Estimates for ideal, clean interfaces

At the estimated r²SCAN+rVV10 level, a film of fcc Ni(111) on monoclinic Ba₂Bi₂O₅(10-1) (remark: this method failed a lab check: work of separation) shows a W_sep of 0.97 J m-2.
At the estimated r²SCAN+rVV10 level, the Sc(0001)–TaN(11−20) (ε-TaN structure) interface (remark: this method has passed no lab check, and failed one on pairs that react) shows a W_sep of 3.94 J m-2.